Calculated results with some random noise added

- polar orthorhombic HfO2, extra O atom between lattice sites and the Ti_Hf substitutional defect on neighbouring sites: approximate HSE06 -3/-4 thermodynamic level (from VBM) 5.55 eV